Predictions of a model fitted to DFT for real and hypothetical materials (not first-principles results)

Formula  Theory  Remark  Electron barrier from the first layer into the second [eV]
GaSb/In0.5625Al0.4375As0.375P0.625 heterojunction on a (110) GaP0.875Sb0.125 substrate  ML-HSE06 + spin-orbit coupling  this method failed a lab check  0.14
Al0.75In0.25As/In0.125Ga0.875As0.25P0.75 heterojunction on a (110) GaAs substrate  ML-HSE06 + spin-orbit coupling  this method failed a lab check  0.08
In0.4375Ga0.5625As0.5625P0.4375/Cd0.6875Zn0.3125Se heterojunction on a (001) In0.25Ga0.75As substrate  ML-HSE06 + spin-orbit coupling  this method failed a lab check  -0.24
In0.3125Ga0.6875As0.375Sb0.625/GaSb heterojunction on a (001) GaSb substrate  ML-HSE06 + spin-orbit coupling  this method failed a lab check  0.45
In0.5Ga0.5As/AlAs0.3125Sb0.6875 on InP(001)  ML-HSE06 + spin-orbit coupling  this method failed a lab check  0.87
Al0.8125Ga0.1875N/In0.3125Al0.1875Ga0.5N on GaN(0001)  ML-HSE06 + spin-orbit coupling  this method failed a lab check  -1.58
GaP0.5625As0.4375/GaSb0.125P0.875 heterojunction on a (001) GaAs substrate  ML-HSE06 + spin-orbit coupling  this method failed a lab check  -0.13
InAs/In0.8125Al0.1875As0.9375Sb0.0625 heterojunction on a (001) InAs substrate  ML-HSE06 + spin-orbit coupling  this method failed a lab check  0.23